Neural-network predictions (not simulated directly):

[ML-DFT-HSE06] a-Sb0.29Te0.45S0.26 (remark: a learned potential made the glass): predicted band gap excluding tail states = 1.34 eV
[an ML model of the study of a defect (r2SCAN, against HSE06's band edges)] Ba4In6O13 (barium indium oxide) (Iba2, No. 45), H interstitial defect (remark: further charges may be stable): mid-gap defect formation energy in the most favourable chemical-potential limit = -0.02 eV
[ML-DFT-HSE06] Cs9Y3ThMo3Se16 (Imm2): predicted band gap E_g = 0.83 eV
[ML-DFT-r2SCAN] Ti5Al3 (I4/mcm), (101) surface: ΔE_F* (r2SCAN) = -2.83 eV
[ML-DFT-r2SCAN] Na2LaAlO4 (sodium lanthanum aluminum oxide) (I-42m, No. 121): ΔE_f = -2.82 eV atom⁻¹
[ML-r2SCAN+rVV10] amorphous potassium silicon oxynitride (Si/(K+Si) = 0.02, N/(N+O) = 0.7) (remark: a learned potential made the glass): ρ = 3.02 g/cm³
[ML-DFT-r2SCAN] HfSn/CdS(0001): interfacial energy σ = -0.58 J/m^2
[ML-r2SCAN+rVV10] monolayer phosphorene on Ti(0001): ideal work of separation (unrelaxed) = 5.78 J/m^2
[ML-DFT-HSE06] intermetallic MoCr2Al (I-4m2, No. 119): predicted band gap E_g = 0.00 eV
[ML-DFT-r2SCAN] HfCu5Ir2PdRh (R3m, No. 160): plasma frequency ω_p = 4.00 eV
[ML-r2SCAN+rVV10] amorphous B52S48 oxynitride with 6% N (remark: a learned potential made the glass): ΔE_form = -2.02 eV atom⁻¹
[ML-r2SCAN+rVV10] BaTiF6(11-20) (R-3m) on a Cu2ZnSnS4(100) (I-4) substrate (remark: this method failed a lab check): ideal work of separation (W_sep) = 0.22 J/m^2